| compound | space group | functional | elastic tensor component C33 [GPa] |
|---|---|---|---|
| Hf4La3N4 | P-3m1, No. 164 | ML-r²SCAN | 233 |